Output of a DFT surrogate for materials that may not exist (not first-principles results):

Calculations on the (103) surface of BaCu3AuF2 (P4/nmm) with ML-GGA-PBEsol yield a work function φ of 3.5 eV. With ML-r²SCAN+rVV10, we obtain for Pb2As2Se5 (P-3m1) an incompressibility of 42 GPa. Calculations on the (0001) face of rhombohedral OV₂C₂ (R3̄m, #166) with ML-r²SCAN yield a γ_surf of 0.3 J m⁻². With ML-r²SCAN+rVV10 with HSE06 band edges, we obtain for MoS₂ monolayer on a TiN(100) electrode (remark: this method failed a lab check) a Φ_Bn of 0.1 eV. Calculations on the (101̄) face of monoclinic Ga₃AlBi₄ (C2/m, #12) with ML-r²SCAN yield a γ_surf of 0.3 J m⁻². With ML-HSE, we obtain for a carbon-for-oxygen substitution (C_O) in orthorhombic BaSm₂PdO₅ (Pnma, #62) (remark: further charges may be stable; 4f levels left out) a charge-state transition level (0/−) referenced to the VBM of 2.2 eV. With ML-r²SCAN with HSE06's shift, we obtain for amorphous Al48Zr35La17 oxynitride with 55% N (remark: a learned potential made the glass; this method failed a lab check) a predicted Tauc gap energy E_T of 3.4 eV. With ML-r²SCAN, we obtain for orthorhombic Ca(OH)F (Pnma, #62) an electron effective mass m* of 0.6 m0. With ML-r²SCAN+rVV10 with HSE06 band edges, we obtain for orthorhombic BeSiN₂(010)/monoclinic Ga₂O₃(100) a valence band step from Ga₂O₃ to BeSiN₂ of 1.3 eV. Calculations on amorphous HfO₂-WO₃ (molar ratio 76:24) with ML-r²SCAN+rVV10 (remark: a learned potential made the glass) yield a per-atom formation energy of -3.3 eV per atom. With ML-r²SCAN, we obtain for a neutral tin-site vacancy (V_Sn) in orthorhombic Sn₄Ir₃O₁₀ (Cmce, #64) (under tin-rich conditions) an E_f of 2.4 eV. Calculations on the In₀.₃₇₅Ga₀.₆₂₅P₀.₂₅Sb₀.₇₅/Mg₀.₄₃₇₅Cd₀.₅₆₂₅Se interface on GaSb(110) with ML-HSE06 with spin–orbit coupling (remark: this method failed a lab check) yield a valence band step from Cd₀.₅₆₂₅Mg₀.₄₃₇₅Se to In₀.₃₇₅Ga₀.₆₂₅P₀.₂₅Sb₀.₇₅ of 1.7 eV.